Formula  Space group  Theory  Result
NbO2F  Ima2  ML-HSE  electronic contribution to the dielectric constant 4.03
VCrMnO$_4$  #62  ML-r²SCAN  clamped-ion permittivity ε$_∞$ computed with the r2SCAN functional 6.33
Rh$_2$Te$_3$O$_9$  #62  ML-HSE  electronic contribution to the dielectric constant 5.28
In$_3$Li$_2$Sr$_3$Ge$_3$H$_5$  #156  ML-r²SCAN  clamped-ion permittivity ε$_∞$ computed with the r2SCAN functional 12.2
Ti$_2$Sc$_3$Cs$_3$S$_{10}$  #8  ML-r²SCAN  electronic contribution to the dielectric constant 6.43
MnSeO$_4$·5H$_2$O  #2  ML-r2SCAN+U+rVV10 and HSE06  electronic contribution to the dielectric constant 2.42
In$_{24}$GeSi$_{23}$O$_{72}$  #149  ML-HSE  electronic contribution to the dielectric constant 3.38
Gd2SiO5  C2/c  ML-r²SCAN  electronic contribution to the dielectric constant 3.46
tin(IV) fluoride (SnF$_4$)  #84  ML-HSE  electronic contribution to the dielectric constant 2.35
Zn15RhTe16  I-43m  ML-r²SCAN  clamped-ion permittivity ε$_∞$ computed with the r2SCAN functional 8.5
Ca2Zn4Mo3O12  C2/m  ML-HSE  electronic contribution to the dielectric constant 4.90
Mg$_2$Li$_3$Sb$_2$P$_{13}$  #4  ML-HSE  electronic contribution to the dielectric constant 8.02
LiFeO2  P-4m2  ML-r²SCAN  clamped-ion permittivity ε$_∞$ computed with the r2SCAN functional 4.32
RbGa2S6  Cmce  ML-r²SCAN  electronic contribution to the dielectric constant 4.47
Cs$_3$As$_2$I$_9$  #164  ML-HSE  electronic contribution to the dielectric constant 5.70
AgScSe$_2$S$_4$  #166  ML-r²SCAN  clamped-ion permittivity ε$_∞$ computed with the r2SCAN functional 10.5
Ca3Cu2Al2O5S2  I4/mmm  ML-r²SCAN  clamped-ion permittivity ε$_∞$ computed with the r2SCAN functional 4.60
ZnCdMgO$_3$  #8  ML-HSE  electronic contribution to the dielectric constant 3.63
AgSbW$_2$O$_8$  #12  ML-HSE  electronic contribution to the dielectric constant 4.78
Rh$_2$PdGa$_2$MgS$_8$  #2  ML-r²SCAN  clamped-ion permittivity ε$_∞$ computed with the r2SCAN functional 10.3
AlBiO$_3$  #2  ML-HSE  electronic contribution to the dielectric constant 4.05
Li$_6$Rb$_5$K$_3$Cl$_2$O$_{14}$  #2  ML-r2SCANh  electronic contribution to the dielectric constant 2.43
Ti$_2$MnCoO$_6$  #146  ML-HSE06, on the structure from r2SCAN+U  electronic contribution to the dielectric constant 5.46
Mn$_3$Cs$_2$Se$_4$  #69  ML-r2SCAN and r2SCAN+rVV10  electronic contribution to the dielectric constant 4.85